Task: estimate the ML-hybrid DFT (HSE06) result for a (11$\bar{2}$0)-oriented CdB$_{4}$As$_{4}$Se surface (R3m, rhombohedral) (from the bulk band edges).
Answer: conduction band minimum below the vacuum level 3.33 eV

Q: What does ML-hybrid DFT (HSE06) give for a (001)-oriented chalcopyrite magnesium germanium diphosphide surface (from the bulk band edges)?
A: The conduction band minimum below the vacuum level is 3.81 eV.

Q: What does ML-hybrid DFT (HSE06) give for a (103)-oriented PtSeO$_{3}$ surface (P2$_{1}$/m, monoclinic) (from the bulk band edges)?
A: The conduction band minimum below the vacuum level is 3.51 eV.

Task: estimate the ML-hybrid DFT (HSE06) result for the (31-2) surface of Rb2MoO4 (C2/m) (from the bulk band edges).
Answer: conduction band minimum below the vacuum level 1.33 eV